Machine-learning estimates, not calculations

trigonal ZrTe₂(0001)/rhombohedral Tl₂O(0001) interface
functional: ML-predicted r2SCAN+rVV10
remark: this method failed a lab check: work of separation
work of separation: 0.33 J m⁻²